Provenance: each value below was estimated by a machine-learned model emulating the named method, and none was calculated or measured. Some random noise has been added.

This section concerns the ZrSi2 (C49)/Ge(001) heterointerface hosting one Li atom in an interstitial position (remark: an idealized interface), whose segregation energy per dopant atom in estimated r2SCAN is about -0.8 eV.
Estimated r2SCAN | the Mo interstitial at the W/Si(110) interface (remark: an idealized interface) | segregation energy (negative when the best interface site is more stable than a site inside the semiconductor) | about -2.1 eV
Our estimated r2SCAN estimate of the segregation energy (best interface site versus semiconductor bulk, negative values favour pile-up) for Sb occupying one Ge site where LaGe (relaxed from COD 7222537) meets Ge(110) (remark: an idealized interface) is -1.4 eV.
The estimated HSE06 functional places the defect-pair binding energy (all species neutral, positive for attraction) for an interstitial Mn atom as a nearest neighbour of vanadium substituting for Ge in Ge (Fd-3m) at 2.1 eV.
If estimated r2SCAN+rVV10 is used for Pb(001) bonded to anti-rutile-type Ti2N(111) with 6.2 atoms/nm² of F in between (remark: this method has passed no lab check, and failed one on pairs that react), the resulting film-substrate work of separation (including relaxation, with the impurity remaining on the surface where it is more stable) is 0.30 J/m2.
The estimated r2SCAN result for the film-substrate work of separation (including relaxation, with the impurity remaining on the surface where it is more stable) of the Au(001)/W2C(101) (ζ-Fe2N structure) interface with Si at a coverage of 2/3 ML (remark: not checked against measurements) is about 1.8 J/m².
Here the segregation energy per atom (most stable interface position minus a position inside the semiconductor) for an interstitial S atom at the interface of Si(110) with an overlayer of Mo (remark: an idealized interface) is given by estimated r2SCAN as about -2.8 eV.
For α-Al2O3 with a single Li atom replacing Al sitting right next to Cl substituting for O (remark: all defects neutral), we find the estimated HSE06 binding energy to be 7.6 eV.
We consider one Pd atom in an interstitial position trapped by a monovacancy with three Sn substituted in its first shell in Si (remark: all defects neutral), for which the estimated HSE06 interstitial-to-cluster binding energy is 2.0 eV.
Estimated r2SCAN+rVV10 puts the relaxed work of separation for a layer of Sb(0001) on a substrate of A-type sesquioxide-type La2O3(0001) with a sheet density of 4.2e14 Cl atoms per cm² sandwiched between them (remark: this method failed a lab check: a work of adhesion's change between two substrates) at 0.41 J/m2.
With the estimated r2SCAN functional, the solute segregation energy (energy with the dopant at its preferred interface site less that with it in the semiconductor) for Zn on a host lattice site at the ReSi/Si(111) interface (remark: an idealized interface) works out to -1.4 eV.
For the pair stabilization energy (energy saved by combining two neutral defects into a neutral complex) for C occupying one Si site with Zr at an interstitial site as its nearest neighbour in Si (Fd-3m), the estimated HSE06 value is -0.02 eV.
